## Na2CaF4(100) surface (P4122)
ML-r²SCAN+rVV10 results
γ_surf: 0.62 J/m^2

## CsCo3O6(10-1) surface (C2/m)
ML-r2SCAN results
γ_surf: 0.75 J/m^2

## Pr3(BO3)2Br3(310) surface (C2/c)
ML-r2SCAN results
γ_surf: 0.54 J/m^2

## CrPt3(100) surface (Pm-3m)
ML-r2SCAN results
γ_surf: 2.25 J/m^2

## Fr8(SH)4(SeH)3F (Pm), (010) surface
ML-r²SCAN+rVV10 results
γ_surf: 0.24 J/m^2

## Pu2ZnBi4(110) surface (P-4m2)
ML-r2SCAN results
γ_surf: 0.60 J/m^2

## BaZr2N3(001) surface (Cmcm)
ML-r2SCAN results
γ_surf: 0.94 J/m^2

## Nb2ReB2 (P4/mbm), (210) surface
ML-PBEsol results
γ_surf: 3.53 J/m^2